Note: every value here is a machine-learned estimate of the named method's result; none was calculated or measured. Some random noise has been added.

Checked the ML-estimated r2SCAN relaxed adhesion energy (work per area to split the interface, minimized over which surface keeps the impurity) for CuAu(101) deposited over 5.5 atoms/nm² of H on MoO2(-101) (tugarinovite structure) (remark: not checked against measurements) and got 0.0 J/m2.
ML-estimated r2SCAN+rVV10 puts the film-substrate work of separation (including relaxation, with the impurity remaining on the surface where it is more stable) for a layer of Au(001) on a substrate of In2O3(110) (bixbyite structure) with 0.89 ML of S sandwiched between them (remark: this method failed a lab check: a work of adhesion's change between two substrates) at about 0.72 J/m².
With ML-estimated r2SCAN+rVV10, the interfacial work of separation (both surfaces relaxed, impurity retained by the one that binds it more strongly) for the Na(110)/SnO(001) (litharge structure) interface with 9.6e14 P atoms per square centimetre (remark: this method failed a lab check: a work of adhesion's change between two substrates) is 0.4 J/m².
Here the work of separation for Rh(001) on BaWO4(001) (scheelite structure) with N at an areal density of 9.5 nm^-2 between them (remark: not checked against measurements) is given by ML-estimated r2SCAN as about 0.15 J/m2.
Property: film-substrate work of separation (including relaxation, with the impurity remaining on the surface where it is more stable); system: a film of In(101) on Al-ended LiAlO2(101) (γ-LiAlO2 structure) with 0.56 ML of S at the interface (remark: not checked against measurements); ML-estimated r2SCAN value: 1.2 J/m².
If you need the interfacial work of separation for the Rh(111)/rutile-type IrO2(101) interface with an amount of Cl equivalent to 0.67 ML (remark: this method has passed no lab check, and failed one on pairs that react), ML-estimated r2SCAN+rVV10 gives 0.9 J/m2.
